{"formula": "V3N2", "sg": "Fdd2", "xc": "ML-DFT-r2SCAN", "resistivity times mean free path along worst axis [×10⁻¹⁶ Ω m²]": 22.1}
{"formula": "NiCoTe2", "sg": "Ibam", "xc": "ML-DFT-r2SCAN", "resistivity times mean free path along worst axis [×10⁻¹⁶ Ω m²]": 48.1}
{"formula": "Zn11GaSc", "sg": "C2/m", "xc": "ML-DFT-r2SCAN", "resistivity times mean free path along worst axis [×10⁻¹⁶ Ω m²]": 18.9}
{"formula": "Sn5Hf13", "sg": "P-3m1", "xc": "ML-DFT-r2SCAN", "resistivity times mean free path along worst axis [×10⁻¹⁶ Ω m²]": 30.9}
{"formula": "La2Pd6Sb3", "sg": "P-62m", "xc": "ML-DFT-r2SCAN", "resistivity times mean free path along worst axis [×10⁻¹⁶ Ω m²]": 40.0}
{"formula": "Au9Ni4CoY6", "sg": "Pmm2", "xc": "ML-DFT-r2SCAN", "resistivity times mean free path along worst axis [×10⁻¹⁶ Ω m²]": 33.5}
{"formula": "PdNi6Ca3", "sg": "R-3m", "xc": "ML-DFT-r2SCAN", "resistivity times mean free path along worst axis [×10⁻¹⁶ Ω m²]": 23.3}
{"formula": "Fe4Ir2RhSr", "sg": "R-3m", "xc": "ML-DFT-r2SCAN", "resistivity times mean free path along worst axis [×10⁻¹⁶ Ω m²]": 81}
{"formula": "Ba3Zn3Mn4Al2", "sg": "C2/c", "xc": "ML-DFT-r2SCAN", "resistivity times mean free path along worst axis [×10⁻¹⁶ Ω m²]": 74}
{"formula": "Au2Zn2Al6Mn6PrLa3", "sg": "P-4m2", "xc": "ML-DFT-r2SCAN", "resistivity times mean free path along worst axis [×10⁻¹⁶ Ω m²]": 66}
{"formula": "CoSr4", "sg": "Fdd2", "xc": "ML-r2SCAN+rVV10", "resistivity times mean free path along worst axis [×10⁻¹⁶ Ω m²]": 65}
{"formula": "Sn2Ir3YSc3", "sg": "P-62m", "xc": "ML-DFT-r2SCAN", "resistivity times mean free path along worst axis [×10⁻¹⁶ Ω m²]": 47.8}
{"formula": "Ti3NTe3", "sg": "P2_1/m", "xc": "ML-r2SCAN+rVV10", "resistivity times mean free path along worst axis [×10⁻¹⁶ Ω m²]": 165}
{"formula": "ZnCo9Sb2", "sg": "P4/mmm", "xc": "ML-DFT-r2SCAN", "resistivity times mean free path along worst axis [×10⁻¹⁶ Ω m²]": 17.2}
{"formula": "Li2Cu3Sr", "sg": "Cmcm", "xc": "ML-DFT-r2SCAN", "resistivity times mean free path along worst axis [×10⁻¹⁶ Ω m²]": 25.3}
{"formula": "CoAl2Ni8", "sg": "C2/m", "xc": "ML-DFT-r2SCAN", "resistivity times mean free path along worst axis [×10⁻¹⁶ Ω m²]": 13.1}